Task: estimate the ML-r²SCAN result for tantalum dissolved at low concentration in titanium [P6/mmm, No. 191].
Answer: solution energy E_sol (elemental solute reference) 0.35 eV